Surrogate-model predictions

MgO [Fm-3m], B on the Mg sublattice as a nearest neighbour of a single Lu atom replacing Mg by ML-estimated HSE06 -> neutral complex dissociation energy 1.44 eV
low quartz (SiO2), As occupying one Si site and an extra Cu atom between lattice sites on neighbouring sites by ML-HSE06 -> reaction energy gain for As_Si(0) + Cu_i(+1) → As_Si–Cu_i(+1) 0.97 eV
4H-silicon carbide, substitutional vanadium impurity at the silicon site adjacent to a substitutional selenium impurity at the carbon site by surrogate DFT-HSE06 -> pair binding energy ((Se_C-vanadium_Si)^{3+} formed from Se_C^{2+} + vanadium_Si^{+}, > 0 is attractive) 0.05 eV
zinc-blende InP, complex of P substituting for In and interstitial Co by ML-predicted HSE06 (remark: shallow levels aren't counted) -> +3/+2 level below the conduction band minimum 1.14 eV
baddeleyite (ZrO2), substitutional K on the Zr site in the first coordination shell of an empty O lattice site by estimated HSE06 -> pair binding energy for a Fermi level at the conduction band's bottom 0.37 eV
rutile GeO2, one S atom in place of a host O atom immediately neighbouring Ca at a site normally held by Ge by ML-predicted HSE06 (remark: shallow levels aren't counted) -> (+5/+4) level measured from the valence band maximum 0 eV
LiTaO3 [R3c], interstitial Pd atom [+1], rhombohedral by ML-estimated r2SCAN -> long-range migration barrier 1.29 eV
AlN [P63mc], hafnium migration by the interstitial mechanism, wurtzite, charge 0 by ML-estimated HSE06 -> kinetic barrier to long-range diffusion 2.03 eV